La2Mg3Co2Cu3 in Immm, No. 71 by ML-r²SCAN -> predicted energy gap 0.00 eV
lanthanum magnesium titanate in P2_1/c, No. 14, oxygen-site fluorine (F_O) by ML-HSE06 (remark: further charges may be stable) -> (+1/0) charge transition level above the VBM 4.13 eV
AlGdO3 in C2/m, No. 12, (20-1) surface plane by ML-r²SCAN -> ionization energy 6.55 eV
junction between SrSnO3 and BiInO3 grown on SrZr0.5Ti0.5O3(001) by an ML model of a dielectric-dependent hybrid + SOC (remark: this method failed a lab check) -> valence band offset (first layer relative to the second layer) -1.51 eV
Hf(0001) deposited on Ti-terminated Ti2AlC(0001) by ML-r2SCAN+rVV10 (remark: this method failed a lab check) -> reversible work per unit area to separate the interface into two free surfaces 4.22 J/m^2
MgB2/AlGaSb2(001) by ML-r2SCAN with HSE06 band edges (remark: this method failed a lab check) -> ΦBn 0.36 eV
LaPd2P2 in I4/mmm, No. 139, (101) surface plane by ML-r²SCAN -> surface energy γ 1.10 J/m^2
1L-ZrS3/Tl(10-10) interface by ML-r2SCAN+rVV10 -> energy per unit area to separate the interface into unrelaxed slabs 0.43 J/m^2
junction between InxGa1−xP (x = 0.5) and AlP grown on InP(001) by ML-HSE06 + SOC (remark: this method failed a lab check) -> conduction band offset (second layer relative to the first layer) -0.22 eV
Sr2SbSe in Fd-3m, No. 227 by ML-r²SCAN -> predicted energy gap 0.00 eV
C8H9BrF3NO in P1, No. 1 by ML-r2SCAN+rVV10 -> average electron effective mass 5.0 m_0
Cr2Mn2O7 in Fd-3m, (110) surface by ML-r²SCAN -> workfunction 5.84 eV
Ti3NbMg2C2 in P3m1, No. 156, (01-11) surface plane by ML-PBEsol -> surface energy γ 1.88 J/m^2
amorphous Zr67Ni20Ti13 by ML-r²SCAN (remark: a learned potential made the glass) -> per-atom formation energy -0.06 eV per atom
DySe2 in P21/c, (100) surface by ML-r2SCAN+rVV10 (remark: 4f levels left out) -> ionization energy 5.62 eV
Cmcm TiSi2(010) on R-3m NiCl2(0001) by ML-r2SCAN+rVV10 with HSE06 band edges (remark: this method failed a lab check) -> ΦBn 1.10 eV
TiZn2/GaN(10-10) by ML-r2SCAN with HSE06 band edges (remark: this method failed a lab check) -> ΦBn 0.61 eV
Zn2Ti3Zr2N4 in R-3m, No. 166, (10-110) surface plane by ML-RPBE -> DFT (RPBE) adsorption energy for O* -1.89 eV
CaMgCu in P-62m by ML-r²SCAN -> predicted energy gap 0.00 eV
Mg2La/6H-SiC(0001) by ML-r²SCAN -> interfacial energy per unit area (γ_int) 1.15 J/m^2
CsRbY2S4 in P-6m2 by ML-r2SCAN+rVV10 -> average electron effective mass 0.58 m_0
Sm3Si6N11 in P4bm, No. 100 by ML-r²SCAN -> εs 13.1
RbTa2O5F in I-4m2, neutral O vacancy, O-rich by ML-r²SCAN -> formation energy 5.96 eV
BaGa2Ge2O8 in P2_1/c, No. 14, gallium-site copper (Cu_Ga) by ML-r2SCAN with HSE06 band edges (remark: further charges may be stable) -> (0/−1) charge transition level above the VBM 3.24 eV
junction between β-(AlxGa1−x)2O3 (x = 0.25) and β-Al0.5In0.25Ga1.25O3 grown on β-Al0.75Ga1.25O3(001) by an ML model of a dielectric-dependent hybrid + SOC (remark: this method failed a lab check) -> conduction band offset (second layer relative to the first layer) -0.25 eV
Nd2NiO4 in Immm by ML-r²SCAN -> εs 30.6
Pm-3m LaPb3(100) on I-42d AgGaS2(101) by ML-r2SCAN+rVV10 with HSE06 band edges (remark: this method failed a lab check) -> ΦBn 0.61 eV
ordered Hf0.5Ti0.5Ge in P6_3/mmc, No. 194 by ML-r²SCAN (remark: without LO-TO splitting) -> highest-frequency Γ mode without LO–TO splitting 290 cm^-1
amorphous Hf67Al19Zr14 oxide by ML-r²SCAN (remark: a learned potential made the glass) -> DC dielectric constant 18.1
NbIr3 in I4/mmm, No. 139, (111) surface plane by ML-r²SCAN -> surface energy γ 3.15 J/m^2
KHg4Ga5Se6S6 in P1, No. 1 by ML-r²SCAN -> bulk modulus K 33.1 GPa
1L-HfSe2/Hf(10-10) interface by ML-r2SCAN+rVV10 with HSE06 band edges (remark: this method failed a lab check) -> ΦBn 0.26 eV